Estimates from a network trained on simulations for materials that may not exist.

Sc2GeO5 in Amm2 by ML-r2SCAN+rVV10 => rigidity modulus 71 GPa
ZnO(112̄0) (wurtzite structure)/Be(0001) interface by ML-r2SCAN+rVV10 (remark: this method failed a lab check) => interfacial work of separation 1.60 J/m²
AsTaO₅ in #19, (001)-oriented surface, from the bulk band edges by ML-hybrid DFT (HSE06) => valence band maximum below the vacuum level 10.63 eV
DyBi₃O₆ in #148, (112̄3)-oriented surface, from the bulk band edges by ML-hybrid DFT (HSE06) (remark: 4f levels left out) => valence band maximum below the vacuum level 5.37 eV
Rh2PtZnB in P4/mmm by ML-DFT (r2SCAN) => unscreened plasma frequency 3.85 eV
amorphous P0.6Ba0.4S1.9 on GaN by ML-r2SCAN with hybrid band edges (remark: a learned potential made the glass; this method failed a lab check) => ΔEc (P₀.₆Ba₀.₄S₁.₉ relative to GaN) 2.05 eV
GaAs/Al₀.₂₅Ga₀.₇₅As₀.₈₁₂₅P₀.₁₈₇₅ heterostructure (substrate: AlAs₀.₈₇₅Sb₀.₁₂₅(001)) by ML-HSE06 with spin–orbit coupling (remark: this method failed a lab check) => valence band offset of GaAs with respect to Al₀.₂₅Ga₀.₇₅As₀.₈₁₂₅P₀.₁₈₇₅ 0.18 eV
NaSr3O3F in I-43m by ML-r2SCAN and HSE06 => high-frequency dielectric constant ε∞ 2.92
scandium orthoniobate in #30, Zr atom occupying a Sc lattice site (Zr_Sc) by ML-r2SCAN with HSE06 band edges (remark: further charges may be stable) => trap level Et − Ev (0/+1) 4.19 eV
MgBeAl₂Ge₂N₆ in #2 by ML-DFT (r2SCAN) => bulk modulus B 185 GPa
CsEr₃Se₅ in #62 by ML-r2SCAN+rVV10, quasi-harmonic to first order => mean linear thermal expansion coefficient at 300 K from r2SCAN 13.2 ×10⁻⁶ K⁻¹
Tl2Cr3S6 in C2/m by ML-DFT (r2SCAN) => electron-phonon resistivity at 300 K 107 micro-ohm cm
CuGe₂P₃ in #9, interstitial H (Hᵢ) by an ML model of the study of a defect (r2SCAN, against HSE06's band edges) (remark: further charges may be stable) => E_f(defect) at EF = (EV + EC)/2 for the most favorable chemical potentials 1.61 eV
AlAs₀.₀₆₂₅P₀.₆₈₇₅Sb₀.₂₅/SiGe (Ge content 3.125%) heterostructure (substrate: Si₀.₂₅Ge₀.₇₅(001)) by ML-HSE06 with spin–orbit coupling (remark: this method failed a lab check) => conduction band offset of Si₀.₉₆₈₇₅Ge₀.₀₃₁₂₅ with respect to AlAs₀.₀₆₂₅P₀.₆₈₇₅Sb₀.₂₅ -0.41 eV
La₂YRh in #63, pair of La_Y and Y_La antisite defects, charge: 0 by ML-DFT (r2SCAN) => energy required to interchange two atoms on nearby lattice sites 0.07 eV
Mg₃RuRh₂Ga₃ in #189 by ML-DFT (r2SCAN) => estimated energy band gap 0.00 eV